A machine-learned model estimated all of the following values to approximate the stated functional; they are not calculations or measurements. Some random noise has been added.

Note that the ML-estimated DFT (r2SCAN) interface segregation energy (lowest-energy interface site minus semiconductor bulk site) for the H interstitial at an interface site in the sodium (bcc)/germanium(111) stack (remark: an idealized interface) is -2.1 eV.
System: an extra Cl atom between lattice sites at the buried interface of Zn0.7Zr0.3O1.3-covered silicon(001) (remark: an idealized interface; a learned potential made the glass); functional: ML-estimated DFT (r2SCAN); best-site segregation energy (interface minus semiconductor interior): -4.4 eV.
Note on the Pd interstitial placed at the calcium oxide-on-silicon(001) interface (remark: an idealized interface; a learned potential made the glass): dopant segregation energy with ML-estimated DFT (r2SCAN) is -0.23 eV.
The value we adopt for the ML-estimated DFT (r2SCAN) bulk-to-interface segregation energy of an extra W atom between lattice sites located at the silicon(001)/Y0.6B0.4O1.5 boundary (remark: an idealized interface; a learned potential made the glass) is about 0.3 eV.
Note that the ML-estimated DFT (r2SCAN) minimum segregation energy (interface minus semiconductor interior, at the most favourable site) for C on a host lattice site at the interface of erbium bismuthide on silicon(110) (remark: an idealized interface) is -1.1 eV.
Property: bulk-to-interface segregation energy; system: the Zn-on-Ge substitution at the interface of germanium(001) with an overlayer of NiGa (remark: an idealized interface); ML-estimated DFT (r2SCAN) value: -1.0 eV.
The entry for one N atom in place of a host Si atom at the interface that silicon(110) forms with HfGa3 (remark: an idealized interface) records the ML-estimated DFT (r2SCAN) segregation energy as about -3.0 eV.
Question: For the Hf_i defect sitting between the scandium monogermanide (CrB type) film and the SiGe(001) surface (remark: an idealized interface), what is the segregation energy per dopant atom in ML-estimated DFT (r2SCAN)? Answer: about -1.59 eV.
System: an extra Ru atom between lattice sites at the germanium(001) face beneath a layer of zirconium disilicide (C49) (remark: an idealized interface); functional: ML-estimated DFT (r2SCAN); interfacial dopant segregation energy: -2.7 eV.
System: one Sb atom in place of a host Si atom at an interface site in the nickel germanide (MnP type)/silicon(001) stack (remark: an idealized interface); functional: ML-estimated DFT (r2SCAN); segregation energy (minimum dopant energy over interface sites minus its energy within the semiconductor): -0.48 eV.
Here the segregation energy (negative when the best interface site is more stable than a site inside the semiconductor) for the Pd_i defect in the interfacial region of silver (fcc)/silicon(110) (remark: an idealized interface) is given by ML-estimated DFT (r2SCAN) as -1.3 eV.
We report the ML-estimated DFT (r2SCAN) segregation energy (final minus initial energy as the dopant leaves the semiconductor interior for the best interface site) for the W interstitial in the interfacial region of titanium (hcp)/silicon(001) (remark: an idealized interface) as -3.47 eV.
If you need the segregation energy for a single Ti interstitial at the junction of YGa6 (relaxed from COD 1523759) and silicon(001) (remark: an idealized interface), ML-estimated DFT (r2SCAN) gives -1.1 eV.
Here the best-site segregation energy for interstitial Cu at an interface site in the C49-TiSi2/SiGe(110) stack (remark: an idealized interface) is given by ML-estimated DFT (r2SCAN) as about -1.6 eV.
In the case of the C interstitial at an interface site in the Rh2Sn/silicon(111) stack (remark: an idealized interface), the dopant segregation energy (best interface site relative to the semiconductor interior, negative if the interface is preferred) from ML-estimated DFT (r2SCAN) is -1.5 eV.
The ML-estimated DFT (r2SCAN) functional places the interface segregation energy (lowest-energy interface site minus semiconductor bulk site) for a substitutional Be atom at the silicon(001) face beneath a layer of TiGa3 (relaxed from COD 1533859) (remark: an idealized interface) at about -2.1 eV.
Evaluating the segregation energy (best interface site versus semiconductor bulk, negative values favour pile-up) for As substituting for Si at the interface that silicon(111) forms with ruthenium (remark: an idealized interface) with ML-estimated DFT (r2SCAN) gives about -0.4 eV.
